compound; space group; functional; result
Ga₄Cd₃Sr; No. 25; ML-r²SCAN; density of states at the Fermi energy including spin-orbit interaction 0.30 per eV per atom
Cs₂PbNiN₆O₁₂; No. 202; ML-HSE; index of refraction (n) 1.7